Learned estimates of DFT results for real and hypothetical materials

Calculations on Ti(0001)/CoSi₂(110) with ML-r2SCAN+rVV10 (remark: this method failed a lab check) yield an ideal work of separation of 4.77 J/m².